Estimates, from a fitted model

# ML-estimated band gap [eV]; ML-estimated Debye temperature [K]
Sr₂CoN₂Br, 1.16 260
LiH₃(SO₃)₂, 6.83 340
Ag₄OsSe₂S₂, 0.61 160
Ba0.7Hg0.3S, 2.52 210
Cu₀.₅₉Ga₀.₅₇₅Ge₀.₃₃₆S₂Si₀.₀₈₄, 2.49 330
Cu₄Ag₀.₉Cs₀.₁As₃O₁₂, 2.20 350
BSbSF₆, 4.64 190
In₆SnO₁₀, 3.36 380
Cs₂NaScBr₆ (Fm-3m, cubic), 4.31 160
Rb0.95K0.05Te, 1.43 140
CdGa₈Te₁₃, 1.27 190
Mg2SiSe4 (Pnma), 3.04 280
K₁.₈₄Na₀.₁₆W₃Se₃O₁₆, 3.68 280
ordered TlIn₀.₅Al₀.₅Se₂, 1.59 160
In₂Hg₂Se₅ (P-3m1, trigonal), 1.23 150
GaP₀.₉₆As₀.₀₄, 2.21 440